Compound; Space group; Functional; Remark; Result
Cs2WBr6 (cesium hexabromotungstate(IV)); I4/mmm; ML-r2SCAN meta-GGA; -; conduction-band effective mass 3.2 m0
amorphous SiO2/HfO2 gate stack with 75% Sm–25% Ba oxide dipole layer; -; ML-r2SCAN meta-GGA; "a learned potential made the glass; this method failed a lab check; the HfO2 is largely crystalline"; threshold voltage shift ΔVth -0.791 V